Estimates for ideal, clean interfaces

Crystal; Theory; Remark; Ideal work of separation [J m-2]
Ta2N(11-2-1) (P-31m)/SiS2(100) (Ibam); ML-estimated r2SCAN+rVV10; this method failed a lab check: work of separation; 0.88
TiAl(101) on NbC(110) (rock salt structure); ML-estimated r2SCAN+rVV10; this method has passed no lab check, and failed one on pairs that react; 4.14
Nb3Se4(10-10) (P6_3/m)/GeAsSe(001) (Pnna); ML-estimated r2SCAN+rVV10; this method failed a lab check: work of separation; 0.81
CuSe2(010) (Pnnm)/Ti3Ge(110) (I-4); ML-estimated r2SCAN+rVV10; -; 3.06
FeRh(100) (Pm-3m)/LaAlO3(110) (Pm-3m); ML-estimated r2SCAN+rVV10; this method failed a lab check: work of separation; 1.95
RuAl(110) in contact with Pd2Si(11−21); ML-estimated r2SCAN+rVV10; this method has passed no lab check, and failed one on pairs that react; 3.61
P63/mmc Hf(0001) on C2/c CaGa4O7(100); ML-estimated r2SCAN+rVV10; this method failed a lab check: work of separation; 3.37
Al(111) in contact with BaO-terminated BaSnO3(001); ML-estimated r2SCAN+rVV10; this method failed a lab check: a work of adhesion's change between two substrates; 1.07
SnSe(100) (Pnma)/BaTiF6(11-20) (R-3m); ML-estimated r2SCAN+rVV10; -; 0.23
RuAl(111) (Pm-3m)/VTc(110) (Pm-3m); ML-estimated r2SCAN+rVV10; -; 4.99
Fm-3m LaSe(100) on F-43m CdTe(100); ML-estimated r2SCAN+rVV10; this method failed a lab check: work of separation; 0.87
AgAlSe2(101) (I-42d)/CuInTe2(001) (I-42d); ML-estimated r2SCAN+rVV10; -; 0.63
FeSn(10-10) (P6/mmm)/Ti(0001) (P6_3/mmc); ML-estimated r2SCAN+rVV10; -; 3.61
P6/mmm SrAg5(0001) on Fd-3m LaNi2(111); ML-estimated r2SCAN+rVV10; -; 1.94
Ba3In2O6(001) (I4/mmm)/CoCr2O4(100) (Fd-3m); ML-estimated r2SCAN+rVV10; -; 1.57
Rb2PtCl6(100) (Fm-3m)/Ag2BaGeS4(001) (I-42m); ML-estimated r2SCAN+rVV10; -; 0.23
CoAl(110) (Pm-3m)/WN(0001) (P-6m2); ML-estimated r2SCAN+rVV10; -; 5.47
Co2B(110) (I4/mcm)/Ti2AlN(0001) (P6_3/mmc); ML-estimated r2SCAN+rVV10; -; 5.57
Li(110) in contact with TiB(101); ML-estimated r2SCAN+rVV10; this method has passed no lab check, and failed one on pairs that react; 2.48
Mo3Si(100) (Pm-3n)/CuBSe2(110) (I-42d); ML-estimated r2SCAN+rVV10; this method failed a lab check: work of separation; 2.13
Hf(0001) in contact with Pd2Si(10−11); ML-estimated r2SCAN+rVV10; this method has passed no lab check, and failed one on pairs that react; 3.91
La(111) in contact with ZrC(110); ML-estimated r2SCAN+rVV10; this method has passed no lab check, and failed one on pairs that react; 3.43
Co(111) (Fm-3m)/PrBr3(10-10) (P6_3/m); ML-estimated r2SCAN+rVV10; this method failed a lab check: work of separation; 0.58
Co(0001) (P6_3/mmc)/YGe(010) (Cmcm); ML-estimated r2SCAN+rVV10; -; 3.22